Estimated by a model fitted to DFT

{"compound": "Fm-3m Ni(100) on Pnma PbCl2(001)", "method": "ML-estimated r²SCAN+rVV10", "remark": "this method failed a lab check: work of separation", "work of separation [J/m²]": 1.1}
{"compound": "trigonal Sb₂Te(0001)/hexagonal ZnS(0001)A stack", "method": "ML-estimated r²SCAN+rVV10", "remark": "this method failed a lab check: work of separation", "work of separation [J/m²]": 0.4}
{"compound": "Al-terminated AlB₂(0001) (aluminium diboride structure) with a Pt(001) overlayer", "method": "ML-estimated r²SCAN+rVV10", "remark": "this method has passed no lab check, and failed one on pairs that react", "work of separation [J/m²]": 5.9}
{"compound": "orthorhombic Ir₃Si₄(100)/hexagonal Ti(101̄1) stack", "method": "ML-estimated r²SCAN+rVV10", "work of separation [J/m²]": 4.5}
{"compound": "cubic MgAu(100)/hexagonal AlN(112̄0) stack", "method": "ML-estimated r²SCAN+rVV10", "remark": "this method failed a lab check: work of separation", "work of separation [J/m²]": 1.7}
{"compound": "hexagonal Zr(0001)/hexagonal Hf₂S(101̄0) stack", "method": "ML-estimated r²SCAN+rVV10", "work of separation [J/m²]": 3.2}
{"compound": "B₂₇-TiB(001)/cubic LaMg(100) stack", "method": "ML-estimated r²SCAN+rVV10", "work of separation [J/m²]": 3}
{"compound": "kesterite Cu₂ZnSnS₄(001)/tetragonal Ba₄Sb₂O(001) stack", "method": "ML-estimated r²SCAN+rVV10", "work of separation [J/m²]": 1.3}
{"compound": "CrB-type NiB(111)/CsCl-type ThTe(110) stack", "method": "ML-estimated r²SCAN+rVV10", "work of separation [J/m²]": 2.5}
{"compound": "cubic LuPd(100)/orthorhombic ScAlN₂(110) [wurtzite (10-10)] stack", "method": "ML-estimated r²SCAN+rVV10", "remark": "this method failed a lab check: work of separation", "work of separation [J/m²]": 2.2}
{"compound": "orthorhombic YSi(010)/rhombohedral MoB₂(101̄4) stack", "method": "ML-estimated r²SCAN+rVV10", "work of separation [J/m²]": 2.4}
{"compound": "fcc Th(110)/cubic Ir₃Ge₇(110) stack", "method": "ML-estimated r²SCAN+rVV10", "work of separation [J/m²]": 3.2}